Learned estimates of DFT results

ML-r2SCAN meta-GGA gives KPtBa (001) (Pbcm) an E_vac − E_F of 2.1 eV.